ML estimates for possibly hypothetical materials

We ran ML-r2SCAN+rVV10 on TiN (001)/LiGaO2 (100) (remark: this method failed a lab check) and found that its work of separation W_sep is 1.96 J m-2.
We ran ML-r2SCAN+rVV10 on Pt(111) on Ta-ended TaN(0001) (tungsten carbide structure) (remark: this method failed a lab check) and found that its work of separation W_sep is 6.30 J m-2.
We ran ML-r2SCAN+rVV10 on CuAu (101)/ZrN (110) (remark: this method failed a lab check) and found that its work of separation W_sep is 2.70 J m-2.
When Zn (0001)/CdF2 (110) is calculated with ML-r2SCAN+rVV10 (remark: this method failed a lab check), the work of separation W_sep is 0.81 J m-2.
We ran ML-r2SCAN+rVV10 on Na (110)/PbO (001) (remark: this method failed a lab check) and found that its work of separation W_sep is 0.23 J m-2.
We ran ML-r2SCAN+rVV10 on Pb (111)/Ru-terminated RuSi (111) (remark: this method failed a lab check) and found that its work of separation W_sep is 1.70 J m-2.
When NiAl (110)/BaWO4 (101) is calculated with ML-r2SCAN+rVV10 (remark: this method failed a lab check), the work of separation W_sep is 0.56 J m-2.
We ran ML-r2SCAN+rVV10 on CuPd (110)/BaO-terminated BaZrO3 (001) (remark: this method failed a lab check) and found that its work of separation W_sep is 0.99 J m-2.
When Rh (111)/SnO (001) is calculated with ML-r2SCAN+rVV10 (remark: this method failed a lab check), the work of separation W_sep is 2.26 J m-2.
We ran ML-r2SCAN+rVV10 on Pd (001)/YTaO4 (010) (remark: this method failed a lab check) and found that its work of separation W_sep is 0.89 J m-2.
When Fe(110) on CaO(001) (rock salt structure) is calculated with ML-r2SCAN+rVV10 (remark: this method failed a lab check), the work of separation W_sep is 1.08 J m-2.
We ran ML-r2SCAN+rVV10 on CuPd (110)/C49-structured TiSi2 (111) (remark: this method failed a lab check) and found that its work of separation W_sep is 3.42 J m-2.
We ran ML-r2SCAN+rVV10 on Cu3Au(111) on C(111) (diamond structure) (remark: this method failed a lab check) and found that its work of separation W_sep is 1.20 J m-2.
When Pt (111)/BaWO4 (101) is calculated with ML-r2SCAN+rVV10 (remark: this method failed a lab check), the work of separation W_sep is 0.61 J m-2.
When W (110)/RuB2 (210) is calculated with ML-r2SCAN+rVV10 (remark: this method failed a lab check), the work of separation W_sep is 4.68 J m-2.
When Sb (0001)/MoN (10−10) is calculated with ML-r2SCAN+rVV10 (remark: this method failed a lab check), the work of separation W_sep is 0.65 J m-2.
When In (101)/OsO2 (110) is calculated with ML-r2SCAN+rVV10 (remark: this method failed a lab check), the work of separation W_sep is 1.97 J m-2.
We ran ML-r2SCAN+rVV10 on Au(001) on Ta3N5(011) (pseudobrookite structure) (remark: this method failed a lab check) and found that its work of separation W_sep is 1.12 J m-2.
We ran ML-r2SCAN+rVV10 on Fe (110)/ScPO4 (100) (remark: this method failed a lab check) and found that its work of separation W_sep is 0.97 J m-2.
When Co (0001)/TiSi-terminated Ti5Si3 (10−11) is calculated with ML-r2SCAN+rVV10 (remark: this method failed a lab check), the work of separation W_sep is 3.80 J m-2.
We ran ML-r2SCAN+rVV10 on CuZn(110) on HfSi(111) (FeB structure) (remark: this method failed a lab check) and found that its work of separation W_sep is 2.72 J m-2.
We ran ML-r2SCAN+rVV10 on AgMg (110)/SrO (110) (remark: this method failed a lab check) and found that its work of separation W_sep is 1.36 J m-2.
When La (111)/rutile-structured TiO2 (101) is calculated with ML-r2SCAN+rVV10 (remark: this method failed a lab check), the work of separation W_sep is 2.50 J m-2.
We ran ML-r2SCAN+rVV10 on Mo (110)/VSi2 (11−21) (remark: this method failed a lab check) and found that its work of separation W_sep is 4.57 J m-2.